Neural-network predictions for possibly hypothetical materials.

We ran ML-r²SCAN+rVV10 on monolayer ZrSe2 on AuIn2(111) and found that its unrelaxed W_sep is 0.57 J/m2.

We ran ML-r²SCAN+rVV10 on the FePS3 homobilayer (remark: this method failed a lab check) and found that its separation energy per unit area is 0.269 J/m2.

When 1L WSSe (Se side down) in contact with NbSe2 is calculated with ML-r²SCAN+rVV10 with HSE06 band edges (remark: this method failed a lab check), the Schottky barrier Φn is 1.97 eV.

We ran ML-r²SCAN+rVV10 on the interface between Al(001) and YF3(010) (β-YF3 structure) (remark: this method failed a lab check) and found that its interface separation energy is 0.23 J/m2.

When the (10-1) surface of K2MoWO7 (space group P21/m) is calculated with ML-r2SCAN, the ionization potential (IP) is 6.09 eV.

When 1L MoSi2N4 in contact with Pd(100) is calculated with ML-r²SCAN+rVV10, the unrelaxed W_sep is 0.70 J/m2.

When FeB2 (space group P4_2/nmc) is calculated with ML-r²SCAN, quasi-harmonic to first order, the r²SCAN orientation-averaged coefficient of linear thermal expansion at 300 K is 5.9 ×10⁻⁶ K⁻¹.

When the (101) face of TaAu (space group Cmcm) is calculated with ML-r2SCAN, the WF is 4.72 eV.

When SrTiO3/Sr0.5Pb0.5TiO3 on LaScO3(001) is calculated with an ML model of a dielectric-dependent hybrid + SOC (remark: this method failed a lab check), the conduction band offset (Sr0.5Pb0.5TiO3 relative to SrTiO3) is -0.09 eV.

When BaCa(CO3)2 (space group P1) (at 300 K) is calculated with ML-r2SCAN, the isotopically pure lattice thermal conductivity is 1.22 W m⁻¹ K⁻¹.

When NaCo2Ge4AsO13 (space group C2/c) (temperature: 300) is calculated with ML-r2SCAN, the κL (avg., isotopically pure, 300 K, r2SCAN-BTE) is 3.6 W m⁻¹ K⁻¹.

We ran ML-r²SCAN+rVV10 on amorphous Mo56Al28Co11P5 oxide (remark: a learned potential made the glass) and found that its density is 4.25 g/cm^3.

When Rb2CuBr2Cl2 (space group Cmce) is calculated with ML-r²SCAN+rVV10 (remark: without LO-TO splitting), the highest-frequency Γ mode without LO–TO splitting is 289 cm^-1.

We ran an ML model of a dielectric-dependent hybrid + SOC on the KTaO3/SrTi0.25Sn0.75O3 heterojunction, strained to CaSnO3 (001) (remark: this method failed a lab check) and found that its conduction band offset (SrSn0.75Ti0.25O3 relative to KTaO3) is 1.31 eV.

We ran ML-HSE06 + SOC on the Ga0.8125Al0.1875N/ZnO heterojunction, strained to GaN (0001) (remark: this method failed a lab check) and found that its valence band offset (Al0.1875Ga0.8125N relative to ZnO) is -0.23 eV.

When a-Ge0.78Sc0.11Sr0.11O1.835 is calculated with an ML model of a learned potential, the density is 3.60 g/cm^3.

We ran ML-r²SCAN+rVV10 on F-43m AlSb(100) on I-42d ZnSnAs2(101) (remark: this method failed a lab check) and found that its work of separation per unit area is 1.23 J/m2.

When amorphous N54Si46 at 3.016 g/cm³ is calculated with ML-r²SCAN+rVV10 (remark: a learned potential made the glass), the formation energy relative to the pure elements is -0.98 eV per atom.

We ran ML-r2SCAN on the (131) face of Ta3Cr2B (space group Cmcm) and found that its WF is 4.11 eV.

We ran ML-r²SCAN+rVV10 on the (100) face of Rb2Se5 (space group P2_12_12_1) and found that its surface formation energy is 0.27 J/m2.

We ran ML-r²SCAN with HSE06 band edges on TiZn3 on CdSe(0001) (remark: this method failed a lab check) and found that its Schottky barrier Φn is -0.43 eV.

We ran ML-r2SCAN on the (010) face of Hf2Co2Pb (space group Cmmm) and found that its surface formation energy is 1.15 J/m2.

When amorphous Se46La34Ta20 oxide is calculated with ML-r2SCAN (remark: a learned potential made the glass), the energy of formation (E_form) is -2.52 eV per atom.

When Mg6IrZn5 (space group P2/m) is calculated with ML-r2SCAN, the formation energy from the elements is -0.15 eV per atom.

We ran ML-r²SCAN with HSE06's shift on amorphous In18Ge10Te63Se9 (remark: a learned potential made the glass; this method failed a lab check) and found that its predicted band gap energy by the Tauc method is 0.72 eV.

When Y3Tl11In6SnS21 (space group P2_1) is calculated with ML-r²SCAN+rVV10, the hole eff. mass is 0.73 m0.

We ran ML-r²SCAN+rVV10 with HSE06 band edges on Im-3m W(110) on Fm-3m NaBr(110), fit 3 (remark: this method failed a lab check) and found that its Schottky barrier Φn is 1.33 eV.

We ran ML-r²SCAN+rVV10 with HSE06 band edges on cubic MgSe(100) deposited on fluorite CaF2(110), coincidence cell 2 and found that its valence band offset (MgSe relative to CaF2) is 5.39 eV.

When a Br atom occupying an O lattice site in SrCa4O5 (space group C2/m) (in the growth that favours it most) is calculated with ML-r²SCAN with HSE06 band edges (remark: further charges may be stable), the defect formation energy at mid-gap is 0.96 eV.

We ran ML-HSE06 on Ba15MgZr4Ti12O48 (space group Cm) and found that its predicted electronic band gap is 3.89 eV.

We ran ML-r²SCAN+U on MoFeO4H2 (space group P-3m1) and found that its predicted electronic band gap is 1.58 eV.

We ran ML-r²SCAN+rVV10 on MgAl3BrOF12 (space group P1) and found that its predicted electronic band gap is 2.46 eV.